Surrogate-model predictions

formula, space group, functional, remark, result
Cs3InS3, "C2/m, monoclinic", ML-HSE06 hybrid DFT, -, density 3.75 g/cm³
TiIr3 (100)/InGaAs2 (112) [zincblende (110)] interface, -, ML-r²SCAN+rVV10 with HSE06 band edges, this method failed a lab check, hole barrier 0.58 eV